Neural-network predictions

| Crystal | Symmetry | System | Method | Remark | Result |
|---|---|---|---|---|---|
| Ti2In3Ni12Sn intermetallic | P-3m1, No. 164 | - | ML-r²SCAN | - | plasma frequency 2.56 eV |
| ZrIr7 intermetallic | Fm-3m, No. 225 | - | ML-r²SCAN | - | formation energy -0.40 eV per atom |
| Fe7Ag8 intermetallic | C222_1, No. 20 | - | ML-GGA-PBEsol | - | bulk modulus 131 GPa |
| Fdd2 Ag2O3(010) on Pca21 HfO2(110), fit 2 | - | - | ML-r2SCAN+rVV10 | this method failed a lab check | work of separation 2.10 J/m² |
| SiAlON glass (36.4 at.% Si, 3.6 at.% Al, 23.4 at.% O and 36.6 at.% N) | - | - | ML-r2SCAN+rVV10 | a learned potential made the glass | Young's modulus 191 GPa |
| Sr12La2AlGaB12O36 | P-1, No. 2 | - | ML-r²SCAN | - | electronic permittivity by r2SCAN 3.09 |
| germanium magnesium oxide glass (Mg/(Ge+Mg) = 0.5) | - | - | ML-r2SCAN with HSE06's shift | a learned potential made the glass; this method failed a lab check | estimated Tauc gap 4.17 eV |
| amorphous Si55B31P14 oxide | - | - | ML-r2SCAN+rVV10 | a learned potential made the glass | formation energy -2.73 eV/atom |
| Ru3As2P | Pnma, No. 62 | - | ML-r²SCAN | - | formation energy -0.41 eV per atom |
| amorphous C54Ta46 oxide | - | - | ML-r²SCAN | a learned potential made the glass | static dielectric constant 11.7 |
| potassium barium beryllium hydride K2BaBe2H8 | R-3m, No. 166 | - | ML-r²SCAN | - | bulk modulus 23.4 GPa |
| NaLi2LuMn2F10 | C2/c, No. 15 | - | ML-r²SCAN | - | electron effective mass 0.61 electron masses |
| film of cubic YZn (100) on monoclinic BiVO4 (010) | - | - | ML-r2SCAN+rVV10 with HSE06 band edges | this method failed a lab check | electron barrier 0.25 eV |
| film of Ru (0001) on Mo2C (110) (ζ-Fe2N structure) | - | - | ML-r2SCAN+rVV10 | this method failed a lab check | work of separation 4.70 J/m² |
| Sr3Pt4In7 intermetallic | Immm, No. 71 | (011) facet | ML-r²SCAN | - | surface energy 0.80 J/m² |
| BaS2 (barium disulfide) | C2/c, No. 15 | nitrogen at the sulfur position | ML-r2SCAN+rVV10 with HSE06 band edges | further charges may be stable | transition level above valence band (0/-1) 1.94 eV |
| Co2TiRh intermetallic | Fm-3m, No. 225 | - | ML-r²SCAN | - | estimated band gap 0.00 eV |
| MgSiO3 (magnesium metasilicate) | R-3, No. 148 | nickel at the magnesium position | ML-r2SCAN with HSE06 band edges | further charges may be stable | transition level above valence band (+1/0) 1.51 eV |
| La2Hf4GaFe3Au2 | R3m | (11-20) surface | ML-r²SCAN | - | surface energy 1.52 J/m² |
| S-Ge-Ga-Si glass (18 at.% Ge, 15 at.% Ga and 14 at.% Si, balance S) | - | - | an ML model of a learned potential | - | density 2.86 g/cm³ |
| PbHf0.75Ti0.25O3/Sr0.5Pb0.5Zr0.75Sn0.25O3 interface, strained to La0.5Y0.5Ga0.25Sc0.75O3 (001) | - | - | an ML model of a dielectric-dependent hybrid + spin-orbit coupling | this method failed a lab check | hole barrier from the first layer into the second 0.10 eV |
| Nb4GaP2Se | P4/mmm, No. 123 | - | ML-r²SCAN | - | estimated band gap 0.00 eV |
| LiBSe2O8 | P-4, No. 81 | - | ML-r²SCAN | - | electron effective mass 0.80 electron masses |
| PbSn3 intermetallic | P4/nmm, No. 129 | (100) facet | ML-r2SCAN+rVV10 | - | work function 4.13 eV |
| zinc indium tungsten oxide glass (In/(Zn+In+W) = 0.35, W/(Zn+In+W) = 0.1) | - | - | ML-r2SCAN+rVV10 | a learned potential made the glass | Young's modulus 93 GPa |
| HfSiZrON glass (16.3 at.% Hf, 13.6 at.% Si, 4.1 at.% Zr, 62.8 at.% O and 3.3 at.% N) | - | - | ML-r2SCAN+rVV10 | a learned potential made the glass | formation energy -3.27 eV/atom |
| Co on Si(001) | - | - | ML-r2SCAN with HSE06 band edges | this method failed a lab check | electron barrier 0.58 eV |
| cubic CeO2 (111) on an orthorhombic Cs2Se3 (110) substrate | - | - | ML-r2SCAN+rVV10 | this method failed a lab check | work of separation 0.31 J/m² |
| As-S-Te-Sb glass (34 at.% S, 16 at.% Te and 14 at.% Sb, balance As) | - | - | ML-r2SCAN+D3 | a learned potential made the glass | estimated gap without tail states 1.46 eV |
| Lu-Al-O glass (cation ratio Lu:Al = 81:19) | - | - | ML-r2SCAN+rVV10 | a learned potential made the glass | density 8.36 g/cm³ |
| strontium indium phosphide Sr3InP3 | Aea2, No. 41 | - | ML-r²SCAN | - | shear modulus 27.0 GPa |
| spinel ZnRh2O4 (100) on a B1 LiF (100) substrate, lattice match 2 | - | - | ML-r2SCAN+rVV10 | this method failed a lab check | work of separation 0.70 J/m² |